Surrogate-model predictions for known or invented materials (not simulated directly).

Calculations on Tl3B3W2I6O12 (Cc) with ML-r²SCAN yield a strongest infrared line's intensity of 4747 km/mol.

Calculations on Nd3ONSe2 (C2/m) with ML-r²SCAN yield a strongest infrared line's intensity of 1387 km/mol.